Estimates, from a fitted model

# ML-estimated refraction index; ML-estimated Debye temperature θ_D [kelvin]
AlCuPO5 = 1.6, 501
Sr5Zn6Au4F34 = 1.5, 266
BaCS3 = 2.1, 206
Cs7Pt2Br11 = 1.8, 110
CoPH4Cl3 = 1.8, 257
LaAlGa4O9 = 1.9, 471
PCS3BrNF6 = 1.6, 175
Sm3Sc2TaBi2O13 = 2.2, 379
InSe4Bi2Cl = 3.7, 178
CsNiIBr4 = 2.0, 114
Sr2FeCl2O2 = 1.9, 309
Rb2TlPdF5 [P4/mbm] = 1.6, 194
SrTiF6 (strontium hexafluorotitanate) = 1.5, 341
MgTl2Cr2H12O14 [P21/c] = 1.8, 335
Tl2Cr2ZnH12O14 = 1.9, 311
Cl2O3 = 1.7, 191